Estimated by a model fitted to DFT

| crystal | method | remark | ideal work of separation [J/m2] |
|---|---|---|---|
| interface between CoAl(110) and cubic perovskite-structured SrVO$_3$(110) | surrogate r²SCAN+rVV10 | this method has passed no lab check, and failed one on pairs that react | 1.4 |
| P63/mcm Sc5Ge3(10-10) on R-3m MoB2(10-14) | surrogate r²SCAN+rVV10 | - | 3.6 |
| cubic FeNi$_3$(100)/orthorhombic Pd$_7$Se$_4$(010) interface | surrogate r²SCAN+rVV10 | - | 3.1 |
| Pm-3m TbMg(100) on P-43m Cu3VSe4(100) | surrogate r²SCAN+rVV10 | this method failed a lab check: work of separation | 2.3 |